## trigonal Na₆CdI₈ in P3̄
ML-r²SCAN+rVV10 results
mean electron mass: 0.5 m_e

## hexagonal CdMo₂ in P6₃/mmc
ML-r²SCAN results
shear modulus: 59 GPa

## orthorhombic Ca₂Cu₉Zn₃ in C222
ML-r²SCAN results
estimated band gap: 0.0 eV

## Na3ScN2 in Cmmm, interstitial Na, in the growth that favours it most
ML-r²SCAN with HSE06 band edges results
remark: further charges may be stable
formation energy with Fermi level in mid gap: 0.6 eV

## LaSn₃/CdTe (110) interface
ML-r²SCAN results
interface energy: -0.2 J/m²

## orthorhombic Sr₃Co₂Ge₃ in Cmcm
ML-r²SCAN results
shear modulus: 31 GPa

## cubic YCu₃Sr₄O₁₂ in Im3̄
ML-r²SCAN results
shear modulus: 44 GPa

## Sr6Tl8Bi2O21 in P212121
ML-r²SCAN0 results
static permittivity: 21